Estimated by a model fitted to DFT

According to estimated HSE06, a C_i interstitial beside Cd on the Ga site in zinc-blende GaAs (remark: shallow levels aren't counted) has a position of the +1/0 level above the VBM of 0.4 eV.
At the ML-predicted HSE06 level, the nearest-neighbour pair of Zn occupying one Al site and a single As atom replacing N in wurtzite AlN shows a binding energy (positive if they attract) (As_N(+1) + Zn_Al(-1) → As_N–Zn_Al(0)) of 1.29 eV.
At the surrogate HSE06 level, Al on Ge's site next to Ba on Ge's site in quartz-type GeO2 shows a binding energy (positive if they attract) (Al_Ge(-1) + Ba_Ge(0) → Al_Ge–Ba_Ge(-1)) of 1.1 eV.
At the ML-r2SCAN level, the interstitial Ca atom carrying total charge +2 in SiC in F-43m (3C) shows a rate-limiting migration barrier of 2.25 eV.
At the estimated HSE06 level, the Be_Ga-Fe_i pair in InGaZnO4 in P2/m (an ordered alloy) shows a binding energy (attraction positive) for Be_Ga(-1) + Fe_i(+2) → Be_Ga–Fe_i(+1) of 1.7 eV.
At the ML-HSE06 level, Zn on La's site next to a vacancy of O in hexagonal La2O3 (remark: shallow levels aren't counted) shows a 0/-1 thermodynamic level below the CBM of 1.14 eV.
At the surrogate HSE06 level, the B_Sn-P_O complex in rutile SnO2 (remark: shallow levels aren't counted) shows a E(+2/0) − E_VBM of 2.26 eV.
According to ML-HSE06, the first-neighbour pair formed by Na occupying one Cu site and the Lu-on-Cu substitution in cuprite (Cu2O) (remark: shallow levels aren't counted) has a +2/+1 ionization level above the VBM of 1.26 eV.
According to ML-HSE06, a nearest-neighbor pair of P at an O site and F replacing an O atom in alpha-Al2O3 in R-3c has an energy lowering upon pairing, F_O(+1) + P_O(+4) → F_O–P_O(+5) of -0.97 eV.
At the ML-predicted HSE06 level, the Na_Hf substitutional defect in the first coordination shell of the La-on-Hf substitution in HfZrO4 in Pc (an ordered alloy) (remark: shallow levels aren't counted) shows a transition level above valence band (+2/+1) of 0.5 eV.
According to ML-estimated HSE06, a single O interstitial next to the Na_Y substitutional defect in cubic Y2O3 in Ia-3 has a complex binding energy for total charge -4 of -1.1 eV.
According to estimated HSE06, substitutional F on the O site adjacent to one Lu atom in place of a host Be atom in wurtzite BeO in P63mc (remark: shallow levels aren't counted) has a 0/-2 level relative to the VBM of 7.79 eV.
According to estimated HSE06, a nearest-neighbor pair of Li in place of one Ga atom and Cl in place of one O atom in β-Ga2O3 in C2/m has a binding energy evaluated at mid-gap of 1.67 eV.
According to ML-estimated HSE06, interstitial Li next to an O interstitial in α-quartz SiO2 has a binding energy when E_F lies at mid-gap of 2.14 eV.
According to ML-HSE06, a V_O vacancy next to a C_i interstitial in bixbyite In2O3 (remark: shallow levels aren't counted) has a transition level above valence band (+6/+4) of 0.83 eV.
At the estimated r2SCAN level, vacancy-assisted Zr on B sites (with V_B) in charge state +1 in zinc-blende BAs shows a long-range migration barrier of 3.78 eV.
At the estimated HSE06 level, a complex of a Sc_B substitution and interstitial chlorine in cubic BN (remark: shallow levels aren't counted) shows a ε(0/-1) − E_V of 4 eV.
According to ML-predicted r2SCAN, Au_int^0 in Si2N2O in Cmc21 (orthorhombic) has a migration barrier of 0.56 eV.
According to surrogate HSE06, Hf on the Ca sublattice adjacent to Ti occupying one Ca site in fluorite CaF2 has an energy released by the reaction Hf_Ca(+1) + Ti_Ca(0) → Hf_Ca–Ti_Ca(+1) of 0.59 eV.
According to ML-estimated HSE06, tantalum in place of one zirconium atom beside sulfur replacing an oxygen atom in monoclinic ZrO2 in P21/c has an energy lowering upon pairing, S_O(-1) + Ta_Zr(0) → S_O–Ta_Zr(-1) of 0.54 eV.
According to ML-r2SCAN, diffusing F interstitials carrying total charge -1 in TiO2 (anatase) has a migration barrier of 0.53 eV.
At the ML-r2SCAN level, the Zn_Si-V_Si pair in the +2 charge state in Si (diamond-cubic) shows a migration energy of 1.23 eV.
According to surrogate HSE06, C on W's site next to Lu on W's site in 2H-WSe2 in P63/mmc has an association energy for C_W(-1) + Lu_W(-2) → C_W–Lu_W(-3) of 0.18 eV.
According to ML-HSE06, a Ta_W substitution beside a Sc_W substitution in bulk 2H-WS2 has a binding energy (positive if they attract) (between neutral defects) of -0.17 eV.
According to ML-HSE06, a single Zr atom replacing Ga in the first coordination shell of one C atom in place of a host N atom in wurtzite GaN has a pair binding energy (C_N(-1) + Zr_Ga(+1) → C_N–Zr_Ga(0)) of 0.5 eV.
At the estimated HSE06 level, As on Si's site next to O on Ge's site in SiGe, ordered as zinc blende (the real alloy is random) shows a binding energy for all-neutral constituents of 1.45 eV.
At the ML-HSE06 level, a Bi atom occupying a C site next to interstitial H in diamond (remark: shallow levels aren't counted) shows a ε(-1/-2) referenced to the valence band edge of 5.15 eV.
According to ML-estimated HSE06, a Sn_Ge substitution paired with Te at a Ge site in diamond-cubic Ge in Fd-3m has a binding energy, neutral complex from neutral partners of 0.06 eV.
At the ML-predicted HSE06 hybrid DFT level, Ga on O's site next to interstitial vanadium (V, which isn't a vacancy) in rhombohedral LaAlO3 in R-3c (remark: shallow levels aren't counted) shows a (+3/+2) thermodynamic transition level above the valence band edge of 2.43 eV.
At the ML-estimated HSE06 level, interstitial C next to interstitial Na in zinc-blende ZnSe shows a binding energy of the neutral pair of 1.42 eV.
At the ML-HSE06 level, the nearest-neighbour configuration of the Ge-on-Hf substitution and the Re-on-Si substitution in hafnon (HfSiO4) shows a defect-pair binding energy for Ge_Hf(0) + Re_Si(+2) → Ge_Hf–Re_Si(+2) of 0.37 eV.
According to estimated HSE06, a nearest-neighbor pair of a Fe_i interstitial and an oxygen atom occupying a nitrogen site in β-Si3N4 has an energy released by the reaction O_N(+1) + Fe_i(0) → O_N–Fe_i(+1) of 0.49 eV.